Surrogate-model predictions for known or invented materials (not simulated directly).

Q: What does ML-r²SCAN+D3 give for amorphous Ga0.11Ge0.08Si0.07S0.74 (remark: a learned potential made the glass)?
A: The E_form is -0.33 eV per atom.

Q: What does ML-r²SCAN with HSE06 band edges give for vanadium replacing Al in orthorhombic Al2O3 [No. 60] (at the allowed chemical potentials that minimize its formation energy) (remark: further charges may be stable)?
A: The defect formation energy at mid-gap is 0.92 eV.